Estimates, from a fitted model

Columns: ML-estimated thermal conductivity [W/(m K)]; ML-estimated volume per atom [Å³]
Cu3NbS3.82Se0.18, 3.54 20.4
Cu1.004Mg0.982Fe0.011Ba0.0001Sr0.0029Ti2O6, 3.23 10.34
AgMo3BrO12, 1.23 14.59
Zn0.84Be0.04Mg0.108Sr0.012Se [F-43m], 3.29 22.9
ErSbPd, 2.68 22.6
Zn0.92Be0.08Se, 6.0 22.2
EuFBaBiO3, 1.30 18.00
V-Ta-W compound V0.75Ta0.25W3, 93 15.59
dysprosium gallium antimonide (DyGa4Sb2), 9.9 22.8
Hf4SiTe4, 2.20 24.9
Gd2Hf1.85Si0.15O7, 1.74 13.10
indium antimonide (InSb3), 12.5 28.8
KY(MoO4)2, 3.06 14.64
tantalum silver selenide (TaAg3Se5), 0.92 26.5
zinc magnesium selenide (Zn0.8Mg0.2Se), 4.39 23.4
cobalt aluminum chromium oxide (CoAl1.99Cr0.01O4), 8.6 9.54